Y6Ta4Ge7PdPt3 (C2/m) by ML-r²SCAN → Poisson ratio 0.283
Sc3Al2N2 (Cmc2_1) by ML-r²SCAN → Poisson ratio 0.226
Ba2CaSb2 (P-3m1) by ML-r2SCAN+rVV10 → Poisson ratio 0.309
Pa2O5 (protactinium pentoxide) (C2/c) by ML-r²SCAN → Poisson ratio 0.332
YCo7Si4B (I4mm) by ML-r²SCAN → Poisson ratio 0.268
CsGdCdSe3 (Cmcm) by ML-r2SCAN+rVV10 → Poisson ratio 0.235
La6Ir3Pt (P2_1/m) by ML-r²SCAN → Poisson ratio 0.353
Y4C2TeO (P-6m2) by ML-r²SCAN → Poisson ratio 0.233
Ca8La7YP8 (Cmmm) by ML-r²SCAN → Poisson ratio 0.239
MnP4O11 (P1) by ML-r2SCAN+U → Poisson ratio 0.216
Ni8Al15SiO32 (Cmm2) by ML-r²SCAN → Poisson ratio 0.295
WMo2Si6 (C222) by ML-r²SCAN → Poisson ratio 0.191
AuSn5Bi4 (I4/mmm) by ML-r2SCAN+rVV10 → Poisson ratio 0.377
Ca6AlCoAg4C (Cm) by ML-r²SCAN → Poisson ratio 0.318
Cs5Ir14O28 (P-6) by ML-r²SCAN → Poisson ratio 0.323
Y4RhC2Se (P2/m) by ML-r2SCAN+rVV10 → Poisson ratio 0.269